# Learned estimates of DFT results (not simulated directly)

ML-DFT (r2SCAN) predicts that the (01-18) surface of MgHg2O2 (space group R-3m) has an adsorption energy of H2O by r2SCAN of -0.7 eV.
ML-RPBE predicts that a Li₂Ti₄C₅(0001) slab (space group P3̄m1) has an adsorption energy of H by RPBE of -0.4 eV.
an ML model of the study of adsorption in HSE06 (starting from r2SCAN's structures) gives a MgNiP₂O₇(001) slab (space group C2) an adsorption energy of CO by HSE06 of -0.5 eV.
an ML model of the study of adsorption in HSE06 (starting from r2SCAN's structures) gives the (0001) surface of ScW2In2C2 (space group P63/mmc) an adsorption energy of C by HSE06 of 4.4 eV.
ML-BEEF-vdW, on RPBE's structures gives a Li₄Ge₂N(001) slab (space group I4/mmm) an adsorption energy of O by BEEF-vdW of -0.7 eV.
ML-DFT (r2SCAN) gives a Hg₂SnSiP₄(100) slab (space group I4̄) an adsorption energy of F by r2SCAN of -1.2 eV.
an ML model of the study of adsorption in HSE06+D4 (starting from r2SCAN's structures) gives a Nb₂Ti₂C₃(110) slab (space group C2/m) an adsorption energy of N by HSE06+D4 of -2.5 eV.
an ML model of the study of adsorption in HSE06 (starting from r2SCAN's structures) gives a SrCu₂ZnAl(101) slab (space group Imm2) an adsorption energy of O by HSE06 of -1.5 eV.
ML-DFT (r2SCAN) predicts that a Ta₃Co₇Ge₃BPd₁₇(001) slab (space group I4̄2m) has an adsorption energy of S by r2SCAN of -1.4 eV.
an ML model of the study of adsorption in HSE06 (starting from r2SCAN's structures) predicts that a DyFe₃B₂(101̄6) slab (space group P6/mmm) has an adsorption energy of H by HSE06 of -1.0 eV.
an ML model of the study of adsorption in HSE06+D4 (starting from r2SCAN+rVV10's structures) gives the (100) surface of Ba2Si3SnPo2Se4 (space group Pnma) an adsorption energy of O by HSE06+D4 of 0.2 eV.
ML-DFT (r2SCAN) predicts that the (201) surface of Mo6GeSi (space group Pm-3) has an adsorption energy of H2O by r2SCAN of -0.8 eV.